Surrogate-model predictions

Q: What does surrogate r2SCAN+rVV10 give for P213 FeSi(110) on Pm-3m RbCaF3(110)?
A: The separation work is 0.85 J/m^2.

Task: estimate the surrogate r2SCAN+rVV10 result for SrTe (100) (Fm-3m) with a TiH2 (112) (I4/mmm) overlayer (remark: this method failed a lab check: work of separation).
Answer: separation work 0.91 J/m^2

Task: estimate the surrogate r2SCAN+rVV10 result for Pm-3m TbHg(110) on Pnma ThS2(100) (remark: this method failed a lab check: work of separation).
Answer: separation work 1.65 J/m^2

Task: estimate the surrogate r2SCAN+rVV10 result for SrSn (010) (Cmcm) with a Ni3B (001) (Pnma) overlayer.
Answer: separation work 2.14 J/m^2

Task: estimate the surrogate r2SCAN+rVV10 result for InP (110) (F-43m) with a Pd (111) (Fm-3m) overlayer (remark: this method failed a lab check: work of separation).
Answer: separation work 2.58 J/m^2

Q: What does surrogate r2SCAN+rVV10 give for Sn (101) (I41/amd) with a ZrB2 (11-20) (P6/mmm) overlayer?
A: The separation work is 2.48 J/m^2.

Q: What does surrogate r2SCAN+rVV10 give for FeNi3 (100) (Pm-3m) with a Cu (100) (Fm-3m) overlayer?
A: The separation work is 4.72 J/m^2.

Q: What does surrogate r2SCAN+rVV10 give for Fm-3m TaN(100) on Cmcm NbB(001)?
A: The separation work is 3.8 J/m^2.

Task: estimate the surrogate r2SCAN+rVV10 result for Pt(001) on Mo-ended Mo3Si(110) (A15 structure) (remark: this method has passed no lab check, and failed one on pairs that react).
Answer: ideal work of separation (W_sep) 5.58 J/m^2

Task: estimate the surrogate r2SCAN+rVV10 result for Cmmm Ta5B6(010) on P42/mnm SnO2(100) (remark: this method failed a lab check: work of separation).
Answer: separation work 2.32 J/m^2

Task: estimate the surrogate r2SCAN+rVV10 result for Nb5Te4 (100) (I4/m) with a Cu (100) (Fm-3m) overlayer.
Answer: separation work 0.93 J/m^2

Q: What does surrogate r2SCAN+rVV10 give for PrN (100) (Fm-3m) with an YGe (010) (Cmcm) overlayer (remark: this method failed a lab check: work of separation)?
A: The separation work is 1.29 J/m^2.